These calculated values have been blurred a little, so none is exact

SiC, diffusing S interstitials in charge state 0, 4H
functional: approximate r2SCAN
activation energy for migration (within the (0 0 1) plane): 1.6 eV

wurtzite ZnO [P63mc], F_O-F_O complex
functional: approximate HSE06
neutral-state association energy: -0.83 eV

polar orthorhombic HfO2, interstitial Mn atom [0], unpaired electrons: 1
functional: approximate HSE06
remark: If the spin changes on the way, to 3 unpaired electrons, the barrier in r2SCAN could be as low as 1.61 eV; If the spin changes on the way, to 3 unpaired electrons, the barrier in HSE06 could be as low as 1.47 eV
activation energy for migration (along [0 0 1]): 2.27 eV

α-quartz SiO2 [P3221], C_O-H_i pair
functional: approximate HSE06
binding energy (positive if they attract) (C_O(0) + H_i(+1) → C_O–H_i(+1)): 1.28 eV

HfZrO4 [Pc], one La atom in place of a host Hf atom and substitutional La on the Hf site on neighbouring sites, an ordered alloy
functional: approximate HSE06
remark: La_Hf–La_Hf(-2) can rearrange into a lower defect; La_Hf–La_Hf can rearrange into a lower defect
binding energy (positive if they attract) (La_Hf(-1) + La_Hf(-1) → La_Hf–La_Hf(-2)): -0.13 eV

cubic Y2O3 [Ia-3], complex of a vacant oxygen site and a H_i interstitial
functional: approximate HSE06
binding energy for v_O(0) + H_i(-1) → v_O–H_i(-1): -0.2 eV

tungstenite (WS2) [P63/mmc], Mo substituting for W next to N at a S site
functional: approximate HSE06
transition level for 0/-1 relative to the VBM: 0.03 eV

rutile SnO2, Nb_Sn-Zn_Sn pair
functional: approximate HSE06
E(+1/0) − E_VBM: 0.09 eV

YOF [R-3m], diffusing As interstitials in the -1 charge state, rhombohedral
functional: approximate r2SCAN
remark: The lowest form's or the saddle's largest moves, in the smaller cell and then in HSE06, add up to over 0.8 Å, so HSE06's value is less sure
migration barrier (in all three dimensions): 1.09 eV

alpha-quartz GeO2, germanium vacancy next to a vacant oxygen site
functional: approximate HSE06
remark: the host may rearrange around v_Ge–v_O(-4); v_Ge–v_O(-4) may not be converged; v_Ge–v_O can rearrange into a lower defect
ε(-2/-4) referenced to the valence band edge: 5.51 eV

bixbyite In2O3, 1NN complex of Hf substituting for In with substitutional C on the O site
functional: approximate HSE06
remark: at or just beyond a band edge in HSE06
charge transition level (0/-1) below the conduction band minimum: -0.17 eV

β-Ga2O3, Ca_Ga-Fe_Ga complex
functional: approximate HSE06
transition level above valence band (0/-1): 1.41 eV

zinc-blende ZnSe, Cl substituting for Se and an empty Se lattice site on neighbouring sites
functional: approximate HSE06
pair binding energy (Cl_Se(+1) + v_Se(+2) → Cl_Se–v_Se(+3)): -0.34 eV

m-ZrO2, O vacancy next to one F atom in place of a host O atom
functional: approximate HSE06
distance of the +2/+1 level below the conduction band: 1.46 eV

α-Al2O3 [R-3c], complex of one Zr atom in place of a host Al atom and F substituting for O at nearest-neighbour separation
functional: approximate HSE06
remark: some electrons of F_O–Zr_Al(-3) may be the host's own
(-2/-3) level measured from the valence band maximum: 8.4 eV

Au [Fm-3m], Sn_Au-V_Au pair, fcc
functional: approximate r2SCAN
migration barrier (in all three dimensions): 0.99 eV

ZrSiO4 [I41/amd], migration of interstitial B, zircon-type, charge +3
functional: approximate HSE06
energy barrier for diffusion (excluding formation) (along [0 0 1]): 0.67 eV

ZnTe [F-43m], Sb(i) in the +1 charge state, zinc-blende
functional: approximate r2SCAN
migration enthalpy (in all three dimensions): 0.55 eV

wurtzite GaN [P63mc], 1NN complex of Fe at a site normally held by Ga with N at an interstitial site
functional: approximate HSE06
+2/+1 charge-state transition energy above the VBM: 0.11 eV

sinoite (Si2N2O), F occupying one O site next to the P-on-Si substitution
functional: approximate HSE06
remark: the host may rearrange around F_O(0)
pair binding energy at total charge +1: 1.01 eV

diamond-cubic Ge [Fd-3m], first-neighbour pair formed by As substituting for Ge and the B-on-Ge substitution
functional: approximate HSE06
neutral complex dissociation energy: 1.34 eV

bulk hexagonal BN, C substituting for N paired with O replacing a N atom
functional: approximate HSE06
energy lowering upon pairing, C_N(-1) + O_N(+1) → C_N–O_N(0): 1.65 eV

zinc-blende GaAs [F-43m], Te_As-V_As pair
functional: approximate HSE06
remark: the host may rearrange around Te_As–v_As(0); Te_As–v_As can rearrange into a lower defect; v_As can rearrange into a lower defect
binding energy for all-neutral constituents: 1.49 eV

diamond cubic Si [Fd-3m], nearest-neighbor pair of Pt replacing a Si atom and a Bi atom occupying a Si site
functional: approximate HSE06
remark: Bi_Si–Pt_Si(-1) has rearranged away from the named sites
binding energy (positive if they attract) (Fermi level at the conduction band's bottom): 0.7 eV